Estimated by a model fitted to DFT

ML-estimated r2SCAN+rVV10 run on TaC(100) on a NdSb(100) substrate finished: ideal work of separation (W_sep) = 1.28 J m⁻²
ML-estimated r2SCAN+rVV10 run on Zr(0001) on top of WSi2(101) (molybdenum disilicide structure) (remark: this method has passed no lab check, and failed one on pairs that react) finished: separation work = 4.18 J m⁻²
ML-estimated r2SCAN+rVV10 run on Ir(110) on a LaMg(100) substrate finished: ideal work of separation (W_sep) = 4.73 J m⁻²
ML-estimated r2SCAN+rVV10 run on Au(111) on a Cr3C(010) substrate finished: ideal work of separation (W_sep) = 4.14 J m⁻²
ML-estimated r2SCAN+rVV10 run on Pm-3n Nb3Sn(111) on I4/mcm RbN3(100) (remark: this method failed a lab check: work of separation) finished: ideal work of separation (W_sep) = 1.07 J m⁻²
ML-estimated r2SCAN+rVV10 run on Fm-3m Ag(100) on Pm-3m NdCd(111) finished: ideal work of separation (W_sep) = 2.03 J m⁻²
ML-estimated r2SCAN+rVV10 run on Nb3Sn(100) on a TaSb2(001) substrate finished: ideal work of separation (W_sep) = 3.41 J m⁻²
ML-estimated r2SCAN+rVV10 run on FePt(001) on a BAs(110) substrate (remark: this method failed a lab check: work of separation) finished: ideal work of separation (W_sep) = 3.32 J m⁻²
ML-estimated r2SCAN+rVV10 run on Fd-3m LaRu2(111) on R-3m TlBiTe2(01-12) (remark: this method failed a lab check: work of separation) finished: ideal work of separation (W_sep) = 2.04 J m⁻²
ML-estimated r2SCAN+rVV10 run on In2Ge2O7(010) on a SbI3(0001) substrate finished: ideal work of separation (W_sep) = 0.38 J m⁻²
ML-estimated r2SCAN+rVV10 run on I4/mcm Ta2Ni(110) on Pm-3m CoAl(110) finished: ideal work of separation (W_sep) = 4.66 J m⁻²
ML-estimated r2SCAN+rVV10 run on Li(100) on a LaRh2(100) substrate finished: ideal work of separation (W_sep) = 2.07 J m⁻²
ML-estimated r2SCAN+rVV10 run on Al(110) on a Ca(100) substrate finished: ideal work of separation (W_sep) = 1.84 J m⁻²
ML-estimated r2SCAN+rVV10 run on Cmcm InI(001) on P63/mmc BaAgSb(10-12) finished: ideal work of separation (W_sep) = 0.82 J m⁻²
ML-estimated r2SCAN+rVV10 run on YB12(110) on a NaMgF3(001) substrate (remark: this method failed a lab check: work of separation) finished: ideal work of separation (W_sep) = 1.2 J m⁻²
ML-estimated r2SCAN+rVV10 run on TaO2(100) on an Y2C(10-14) substrate finished: ideal work of separation (W_sep) = 1.73 J m⁻²